Learned estimates of DFT results for known or invented materials (not calculations)

At the ML-r2SCAN meta-GGA level, RbBiO₂ [Pca2₁] shows an effective mass of holes of 2.51 mₑ.

At the ML-r2SCAN meta-GGA level, Na₂AgF₆ [P2₁/c] shows an effective mass of holes of 20.4 mₑ.